Rough figures, taken from calculations and perturbed at random.

Result for WS₂(0001) covered by ZnF₂(101), approximate r2SCAN+rVV10 with HSE06 band edges level, VBO (ZnF₂ relative to WS₂): about -4.4 eV.
The approximate r2SCAN+rVV10 with HSE06 band edges value of the VBO (GeS relative to CdSe) for cubic CdSe(110) covered by GeS(100) is 0.62 eV.
Result for R-3 MnTiO3(01-12) on Pbca HfO2(011), approximate r2SCAN+rVV10 with HSE06 band edges level, VBO (MnTiO₃ relative to HfO₂): about 1.47 eV.
Modelling TiO₂(112) (I4₁/amd) covered by SrMnO₃(100) with approximate r2SCAN+rVV10 with HSE06 band edges, one finds that the VBO (SrMnO₃ relative to TiO₂) is about 0.88 eV.
For I4/mmm Sr3Ti2O7(001) on P63mc InN(10-10), the approximate r2SCAN+rVV10 with HSE06 band edges VBO (Sr₃Ti₂O₇ relative to InN) is about -0.89 eV.
The approximate r2SCAN+rVV10 with HSE06 band edges result for the VBO (Ta₂O₅ relative to Te) of Te(10-10) covered by Ta₂O₅(100) is about -4.06 eV.
The approximate r2SCAN+rVV10 with HSE06 band edges data give the VBO (Pr₂O₃ relative to GeSb₂Te₄) for GeSb₂Te₄(0001) covered by trigonal Pr₂O₃(0001) (remark: 4f levels left out) as -2.56 eV.
The approximate r2SCAN+rVV10 with HSE06 band edges data give the VBO (SrN₂O₆ relative to InSe) for Pa-3 SrN2O6(111) on R3m InSe(0001) as -4.6 eV.
Evaluating the VBO (Ga₂O₃ relative to LiZnN) for LiZnN(110) covered by rhombohedral Ga₂O₃(01-12) with approximate r2SCAN+rVV10 with HSE06 band edges gives about -2.65 eV.
